Estimated by a model fitted to DFT

Calculations on a F_i interstitial beside S on the O site in polar orthorhombic HfO2 with estimated HSE06 yield a binding energy associated with S_O(+4) + F_i(+1) → S_O–F_i(+5) of 2.63 eV.
Calculations on a silicon vacancy paired with interstitial cobalt in silicon with surrogate HSE06 yield a binding energy (Fermi level at the valence band's top) of 0.91 eV.
Calculations on the B_C-Fe_i pair in 4H-SiC with ML-HSE06 yield a charge-neutral pair binding energy of 2.6 eV.